Estimated by a model fitted to DFT

According to surrogate HSE06, Ag on Si's site next to interstitial Cr in diamond cubic Si (space group Fd-3m) has a binding energy of the complex (positive = bound) for (Ag_Si-Cr_i)^{-} formed from Ag_Si^{2-} + Cr_i^{+} of 1.64 eV.
According to ML-estimated HSE06, Mn on Al's site next to Mn on Al's site in wurtzite AlN (space group P63mc) (remark: shallow levels aren't counted) has a transition level ε(−/2−) measured from the VBM of 3.06 eV.
At the estimated HSE06 level, Sr at the Zr position next to Fe in an interstitial position in monoclinic zirconium dioxide (space group P21/c) shows a binding energy of the complex (positive = bound) for (Sr_Zr-Fe_i)^{-} formed from Sr_Zr^{2-} + Fe_i^{+} of 0.74 eV.
At the estimated HSE06 level, La at the Al position next to Nb at the Al position in α-aluminum oxide (space group R-3c) (remark: shallow levels aren't counted) shows a transition level ε(3+/2+) measured down from the CBM of 7.97 eV.
According to ML-estimated HSE06, Br at the As position next to Cr in an interstitial position in ZB gallium(III) arsenide (remark: shallow levels aren't counted) has a transition level ε(2+/+) measured from the VBM of 0.94 eV.
At the ML-predicted HSE06 level, B migration by the interstitial mechanism in GaP (space group F-43m) (zinc-blende, charge +3) shows a migration barrier of 1.21 eV.
According to ML-predicted HSE06, Cu on Hf's site next to Sr on Hf's site in HfZrO4 (space group Pc) (an ordered alloy) (remark: shallow levels aren't counted) has a transition level ε(3−/4−) measured from the VBM of 2.31 eV.
According to ML-HSE06, As migration by the interstitial mechanism in YOF (space group R-3m) (rhombohedral, charge +5) has a migration barrier of 2.45 eV.
According to estimated HSE06, Cl at the O position next to Mo at the Si position in sinoite (disilicon dinitride oxide) has a binding energy of the complex (positive = bound) for (Cl_O-Mo_Si)^{2-} formed from Cl_O^{-} + Mo_Si^{-} of 0.38 eV.
According to ML-HSE06, Cl at the S position next to Nb at the Zn position in zinc-blende ZnS (remark: shallow levels aren't counted) has a transition level ε(+/0) measured from the VBM of 2.45 eV.
According to ML-predicted HSE06, Na at the B position next to a vacancy on the N sublattice in h-boron nitride (space group P63/mmc) (remark: shallow levels aren't counted) has a transition level ε(+/0) measured from the VBM of 0.87 eV.
At the surrogate HSE06 level, B at the C position next to K in an interstitial position in 3C-silicon carbide (space group F-43m) shows a binding energy of the complex (positive = bound) for neutral pair from neutral constituents of 2.44 eV.
According to estimated HSE06, interstitial F next to interstitial Mn in anatase TiO2 (space group I41/amd) has a binding energy of the complex (positive = bound) for (F_i-Mn_i)^{4+} formed from F_i^{-} + Mn_i^{5+} of 0.64 eV.
According to ML-predicted HSE06, Ca at the Ga position next to Sr at the Ga position in wurtzite gallium(III) nitride has a binding energy of the complex (positive = bound) for (Ca_Ga-Sr_Ga)^{-} formed from Ca_Ga^{-} + Sr_Ga^{0} of 0.18 eV.
At the ML-estimated HSE06 level, F at a substitutional site next to In at a substitutional site in diamond-cubic germanium (space group Fd-3m) shows a binding energy of the complex (positive = bound) for Fermi energy at the valence band edge of 1.85 eV.
At the ML-estimated HSE06 level, C on O's site next to N on O's site in cubic Sc2O3 (space group Ia-3) shows a binding energy of the complex (positive = bound) for (C_O-N_O)^{+} formed from C_O^{2+} + N_O^{-} of 2.58 eV.